Estimates for ideal, clean interfaces

Compound, Method, Remark, Work of separation [J/m²]
film of CsCl-type VTc(100) on tetragonal FePt(101), ML-predicted r²SCAN+rVV10, -, 4.72
film of hexagonal ZrB2(10-11) on cubic ErSb(100), ML-predicted r²SCAN+rVV10, -, 1.77
film of hexagonal Pt2Ge(10-11) on cubic RuSi(100), ML-predicted r²SCAN+rVV10, this method failed a lab check: work of separation, 3.37
Fm-3m La(111) on Pnma SnSe(100), ML-predicted r²SCAN+rVV10, this method failed a lab check: work of separation, 1.75
Imma BaAg2(011) on Fm-3m Co(110), ML-predicted r²SCAN+rVV10, -, 1.93
film of cubic Nb3Sn(110) on body-centered cubic Na(111), ML-predicted r²SCAN+rVV10, -, 1.23
Pt(111) on WO3(−101) (monoclinic tungsten trioxide structure), ML-predicted r²SCAN+rVV10, this method failed a lab check: a work of adhesion's change between two substrates, 0.53
Fd-3m C(100) on I4/mmm Ba2ZrO4(001), ML-predicted r²SCAN+rVV10, -, 0.62